Properties predicted by machine learning for real and hypothetical materials (not calculations):

With ML-r2SCAN+rVV10, we obtain for monolayer SnS on Ir(110) a work of adhesion W$_{adh}$ for rigid separation of 3.60 J/m^2. With ML-DFT (r2SCAN), we obtain for Ni$_{3}$Ta/amorphous HfSiO$_{4}$ (remark: a learned potential made the glass; this method failed a lab check) an effective workfunction Φ$_{eff}$ of 4.40 eV. With ML-HSE06 + spin-orbit coupling, we obtain for Si0.46875Ge0.53125/Ge on Si(110) (remark: this method failed a lab check) a ΔE$_{v}$ (Si$_{0.46875}$Ge$_{0.53125}$ relative to Ge) of -0.52 eV. With ML-DFT (r2SCAN), we obtain for YInO3 [R-3] (remark: without LO-TO splitting) a highest-frequency Γ mode without LO–TO splitting of 596 cm-1. With ML-DFT (r2SCAN), we obtain for the (11$\bar{2}$) surface of Yb$_{2}$GaAsO$_{6}$ [C2/m, monoclinic] a workfunction of 4.05 eV. With ML-r2SCAN+rVV10, we obtain for glassy Hf$_{28.5}$Si$_{10}$O$_{30.8}$N$_{30.8}$ (remark: a learned potential made the glass) a modulus of elasticity in tension of 159 GPa. Calculations on a Ca$_{2}$N/β-Ga$_{2}$O$_{3}$ ($\bar{2}$01) Schottky junction with ML-r2SCAN with HSE06 band edges (remark: this method failed a lab check) yield a φ$_{Bn}$ of -0.25 eV. With ML-r2SCAN+rVV10, we obtain for the (111) surface of SrLa2InO [P4/mmm] a surface energy of 1.04 J/m^2. Calculations on the (221) surface of Ti$_{2}$O$_{3}$B$_{6}$ [Cmmm, orthorhombic] with ML-DFT (r2SCAN) yield a workfunction of 4.31 eV. With ML-r2SCAN with HSE06 band edges, we obtain for Pr on La's site in La2Pd2O5 [P42/m] (in the growth that favours it most) (remark: further charges may be stable) a formation energy with the Fermi level at midgap of 0.04 eV. With ML-r2SCAN+rVV10, we obtain for glassy Zn-Si-W-Al-O (cation ratio Zn:Si:W:Al = 47:21:17:15) (remark: a learned potential made the glass) a mass density (ρ) of 4.77 g cm⁻³. Calculations on Ba$_{3}$SrO$_{4}$ [Cmmm, orthorhombic] with ML-hybrid DFT (HSE06) yield an electronic contribution to the dielectric constant of 3.61.